Pb₃Ti/amorphous ZrO₂, with 2 interfacial O atoms per nm²
functional: ML-r2SCAN
remark: a learned potential made the glass; this method failed a lab check
Φ_m,eff: 3.90 eV

a-Te₀.₅₇Ge₀.₂₆Si₀.₁₇
functional: ML-r2SCAN+D3
remark: a learned potential made the glass
formation energy: 0.06 eV atom⁻¹